Machine-learning estimates, not calculations

formula & method & remark & result \\
\hline
Cmcm NiB(010) on P63/mmc Ta2AlC(0001) & estimated r2SCAN+rVV10 & - & work of interfacial separation 4.9 J m⁻² \\
LiRhO$_2$(0001) [R$\bar{3}$m] covered by Co$_2$Al$_9$(011) [P2$_1$/c] & estimated r2SCAN+rVV10 & this method failed a lab check: work of separation & work of interfacial separation 1.3 J m⁻² \\
Ir$_2$Si(010) [Pnma] covered by NiAs(10$\bar{1}$0) [P6$_3$/mmc] & estimated r2SCAN+rVV10 & - & work of interfacial separation 2.43 J m⁻² \\
ThRh$_3$(110) [Pm$\bar{3}$m] covered by In(110) [I4/mmm] & estimated r2SCAN+rVV10 & - & work of interfacial separation 3.63 J m⁻² \\
ZnAs(010) [Pbca] covered by ZnSiAs$_2$(110) [I$\bar{4}$2d] & estimated r2SCAN+rVV10 & - & work of interfacial separation 1.1 J m⁻² \\
CdTe(100) [F$\bar{4}$3m] covered by BP(110) [F$\bar{4}$3m] & estimated r2SCAN+rVV10 & - & work of interfacial separation 0.39 J m⁻² \\
CuZn(110) on RhSi(110) (FeSi structure) & estimated r2SCAN+rVV10 & this method has passed no lab check, and failed one on pairs that react & work of separation (WoS) 2.58 J m⁻² \\
KHoS$_2$(0001) [R$\bar{3}$m] covered by BaMg$_2$As$_2$(0001) [P$\bar{3}$m1] & estimated r2SCAN+rVV10 & - & work of interfacial separation 0.26 J m⁻² \\